Surrogate-model predictions

Compound & Functional & Remark & Work of separation [J/m²] \\
\hline
Pm-3m TmTl(100) on R-3c Ga2O3(01-12) & surrogate r2SCAN+rVV10 & this method failed a lab check: work of separation & 3.35 \\
V₂C(010) deposited on LaNi₂(111) & surrogate r2SCAN+rVV10 & - & 3.35 \\
Ti₃B₄(001) deposited on InGaAs₂(100) [zincblende (110)] & surrogate r2SCAN+rVV10 & this method failed a lab check: work of separation & 2.2 \\
NdPt₂(111) deposited on Te₃SeO₈(001) & surrogate r2SCAN+rVV10 & this method failed a lab check: work of separation & 2.85 \\